Surrogate-model predictions

We ran ML-predicted r2SCAN+rVV10 on a Ge₄As₂Te₇(0001)/CaMg₂As₂(0001) junction and found that its work of interfacial separation is 0.61 J m⁻².
When a ScAl₃(100)/YSe(100) junction is calculated with ML-predicted r2SCAN+rVV10, the work of interfacial separation is 1.81 J m⁻².
We ran ML-predicted r2SCAN+rVV10 on a MoC(10-10)/RbN₃(001) junction (remark: this method failed a lab check: work of separation) and found that its work of interfacial separation is 1.27 J m⁻².
When a PtF₄(100)/Nb₂O₅(100) junction is calculated with ML-predicted r2SCAN+rVV10, the work of interfacial separation is 1.21 J m⁻².
We ran ML-predicted r2SCAN+rVV10 on a Ru₂Si(001)/ScS(100) junction and found that its work of interfacial separation is 2.2 J m⁻².
We ran ML-predicted r2SCAN+rVV10 on Fm-3m TiC(100) on Pbcm CaNb2O4(100) (remark: this method failed a lab check: work of separation) and found that its work of interfacial separation is 1.63 J m⁻².
We ran ML-predicted r2SCAN+rVV10 on an YB₂(11-20)/Bi₂S₃(100) junction (remark: this method failed a lab check: work of separation) and found that its work of interfacial separation is 2.26 J m⁻².
We ran ML-predicted r2SCAN+rVV10 on a Nb₃Sn(110)/β-Co(110) junction and found that its work of interfacial separation is 4.53 J m⁻².
When P-6m2 TaN(10-10) on P63mc BeO(11-20) is calculated with ML-predicted r2SCAN+rVV10 (remark: this method failed a lab check: work of separation), the work of interfacial separation is 0.36 J m⁻².
We ran ML-predicted r2SCAN+rVV10 on I-4 Zr3Te(100) on I4/mcm Mo2B(001) and found that its work of interfacial separation is 3.51 J m⁻².
We ran ML-predicted r2SCAN+rVV10 on Cu(111)/Pd-terminated PdCoO₂(0001) (delafossite structure) (remark: this method has passed no lab check, and failed one on pairs that react) and found that its work of separation (WoS) is 4.21 J m⁻².
When a CuMnAs(001)/LaRh₂(110) junction is calculated with ML-predicted r2SCAN+rVV10, the work of interfacial separation is 3.21 J m⁻².
We ran ML-predicted r2SCAN+rVV10 on a Ta₂Ni(211)/TaNi₂(110) junction and found that its work of interfacial separation is 4.87 J m⁻².
When Cmcm InPO4(011) on I41/a CaWO4(001) is calculated with ML-predicted r2SCAN+rVV10, the work of interfacial separation is 1.18 J m⁻².
We ran ML-predicted r2SCAN+rVV10 on a TaB₂(10-11)/LiI(100) junction (remark: this method failed a lab check: work of separation) and found that its work of interfacial separation is 0.56 J m⁻².
We ran ML-predicted r2SCAN+rVV10 on Ca(001)/TaN(10−10) (tungsten carbide structure) (remark: this method has passed no lab check, and failed one on pairs that react) and found that its work of separation (WoS) is 2.1 J m⁻².
We ran ML-predicted r2SCAN+rVV10 on a Nb₃Pt(110)/Cu₃VS₄(110) junction (remark: this method failed a lab check: work of separation) and found that its work of interfacial separation is 2.91 J m⁻².
We ran ML-predicted r2SCAN+rVV10 on a Ge(111)/GaAs(110) junction and found that its work of interfacial separation is 1.28 J m⁻².
When I-42d AgGaS2(101) on Pm-3m BaSnO3(100) is calculated with ML-predicted r2SCAN+rVV10, the work of interfacial separation is 1.13 J m⁻².
When a Ba₂Nb₅O₉(001)/YAg(100) junction is calculated with ML-predicted r2SCAN+rVV10, the work of interfacial separation is 2.24 J m⁻².
We ran ML-predicted r2SCAN+rVV10 on an Ag(111)/UO₂F₂(0001) junction (remark: this method failed a lab check: work of separation) and found that its work of interfacial separation is 0.44 J m⁻².
When a W₅Si₃(110)/ScAl₃(110) junction is calculated with ML-predicted r2SCAN+rVV10, the work of interfacial separation is 3.19 J m⁻².
When a K(110)/DyCl₃(010) junction is calculated with ML-predicted r2SCAN+rVV10 (remark: this method failed a lab check: work of separation), the work of interfacial separation is 0.73 J m⁻².
When a Pd₃B(001)/TaRu(101) junction is calculated with ML-predicted r2SCAN+rVV10, the work of interfacial separation is 4.29 J m⁻².